Surrogate-model predictions

Within ML-HSE06, the O monovacancy as a nearest neighbour of an interstitial Cu atom in monoclinic HfO2 (remark: shallow levels aren't counted) is found to have a position of the 0/-1 level above the VBM of 4.93 eV.
Within estimated HSE06, Sc on Si moving with a neighbouring V_Si in the +3 charge state in 3C-SiC is found to have an energy barrier for diffusion (excluding formation) of 5.48 eV.